Values estimated by a neural network (not calculations).

According to ML-DFT (r2SCAN), the (100) surface of Al2Se3O12 (space group Pbcn) (from the bulk band edges) has an ionization potential (IP) of 9.29 eV.
At the ML-DFT (r2SCAN) level, a Zn₃Mn gate on a-ZrO₂, interfacial oxygen 7 nm⁻² (remark: a learned potential made the glass) shows a work of adhesion W_ad for rigid separation of 3.04 J m-2.
According to ML-DFT (r2SCAN), a largely disordered SrZr gate on a-HfSiO₄ (remark: a learned potential made the glass; this method failed a lab check) has an effective work function of 3.60 eV.
According to ML-DFT (r2SCAN), a crystalline NiW gate on a-HfSiO₄, interfacial oxygen 4.5 nm⁻² (remark: a learned potential made the glass) has a work of adhesion W_ad for rigid separation of 1.52 J m-2.
At the ML-DFT (r2SCAN) level, CoGaAl₂ (space group P6₃/mmc) shows a resistivity ρ at 300 K of 30.6 μΩ-cm.
According to ML-HSE06 with spin–orbit coupling, the interface of MgSeTe (Te content 6.25%) with Hg₀.₄₃₇₅Mg₀.₅₆₂₅S₀.₁₈₇₅Se₀.₈₁₂₅ (substrate: InP(001)) (remark: this method failed a lab check) has a VBO (first layer − the second layer) of -0.34 eV.
According to ML-r2SCAN+rVV10, melt-quenched amorphous Al₀.₄₆Ti₀.₂₉Sc₀.₂₅O₁.₆₅ (remark: a learned potential made the glass) has a formation energy per atom of -3.40 eV per atom.
At the ML-DFT (r2SCAN) level, BaB₂Se₆ (space group C2/m) shows an elastic shear modulus of 9.2 GPa.
According to ML-DFT (r2SCAN), Ca₂MnGa₂O₈ (space group P1̄) has a predicted band gap E_g of 0.57 eV.
At the ML-r2SCAN, quasi-harmonic to first order level, AgSn2TeSe2 (space group I-42m) shows a mean linear thermal expansion coefficient at 300 K from r2SCAN of 13.2 10⁻⁶/K.
According to ML-DFT (r2SCAN), Ba₂Hf₃O₈ (space group C2/m) (for T = 300 K) has a lattice thermal conductivity κ_pure of isotopically pure material of 5.4 W/(m K).
According to an ML model of a dielectric-dependent hybrid with spin–orbit coupling, the interface of Sr₀.₅Pb₀.₅ZrO₃ with KNbO₃ (substrate: Ba₀.₅Ca₀.₅ZrO₃(001)) (remark: this method failed a lab check) has a CBO (second layer − the first layer) of -2.14 eV.
At the ML-hybrid DFT (HSE06) level, Ca₂CrGe₃F₁₈ (space group P2₁/c) shows a high-frequency dielectric constant ε_∞ of 1.98.
According to ML-DFT (r2SCAN), the (1 0 0) surface plane of thoreaulite (SnTa₂O₆) (from the bulk band edges) has an ionization potential (IP) of 5.25 eV.
At the ML-hybrid DFT (HSE06) level, Tl9SmTe6 (space group I4/m) (remark: 4f levels left out) shows a predicted band gap E_g of 0.73 eV.
At the ML-DFT (r2SCAN) level, MgP₂O₆ (magnesium metaphosphate) (space group P3̄1m) shows a static relative permittivity of 8.9.
According to ML-DFT (r2SCAN), a neutral silicon vacancy defect (Vac_Si) in Sc₁₁Si₁₀ (space group I4/mmm) (μ_Si at the Si-rich limit) has an E_f of 1.29 eV.
According to ML-hybrid DFT (HSE06), In₄As₂Se₃ (space group P1) has a ΔH_f of -0.52 eV per atom.
According to ML-r2SCAN+rVV10 on a learned potential's paths, Vac_Eu migration in EuIn₂As₂ (space group P6₃/mmc) (path: the easiest) has a migration barrier E_m of 1.95 eV.
At the ML-r2SCAN+D3 level, melt-quenched amorphous As₀.₄₉Se₀.₃₃Sb₀.₁₈ (remark: a learned potential made the glass) shows a predicted bandgap without tail states of 1.33 eV.
At the ML-r2SCAN+U level, Ca3Mn2O7 (space group I4/mmm) (remark: without LO-TO splitting) shows a highest phonon wavenumber at q = 0 (without LO–TO splitting) of 730 cm⁻¹.
At the ML-DFT (r2SCAN) level, a neutral O vacancy in HfO2 (space group Pbca) (O-rich) shows an E_f of 6.58 eV.
According to ML-DFT (r2SCAN), MnPd₅Pt₆ (space group Cmmm) has an ω_p of 5.19 eV.
At the ML-r2SCAN+rVV10 level, the Mg₃Cu₂O₄Br₂ bilayer (remark: this method failed a lab check) shows an energy per unit area required to separate the layers of 0.291 J m-2.
At the ML-r2SCAN+U level, NiYAlO₄ (space group Imma) (for T = 300 K) shows a lattice thermal conductivity κ_pure of isotopically pure material of 11.4 W/(m K).
At the ML-DFT (r2SCAN) level, the (101) surface of Sc2V2Ir9O22 (space group P4/nmm) shows a γ_surf of 1.52 J m-2.
At the ML-r2SCAN+rVV10 level, the (1 0 1̄) surface plane of Tl₂RuCl₆ (space group P1̄) (from the bulk band edges) shows an ionization potential (IP) of 6.15 eV.
At the ML model of a learned potential level, melt-quenched amorphous Al₀.₈₁Si₀.₁₇Ta₀.₀₂Ox shows a mass density of 2.96 g cm⁻³.
At the ML-r2SCAN and r2SCAN+rVV10 level, Ni(HSeO₃)₂·2H₂O (space group P2₁/c) shows a static relative permittivity of 5.82.
According to ML-DFT (r2SCAN), the (001) surface of RbCr5Se8 (space group C2/m) (from the bulk band edges) has an ionization potential (IP) of 3.68 eV.
According to ML-r2SCAN+rVV10 with HSE06 band edges, a Pna2₁ ZnGeN₂(010)/P6₃mc AlN(101̄0) heterostructure has a VBO (film − the substrate) of 0.73 eV.
According to ML-hybrid DFT (HSE06), Br on O's site in Cd3SiO5 (space group P4/nmm) (remark: further charges may be stable) has an E(+/0) - E_VBM of 2.52 eV.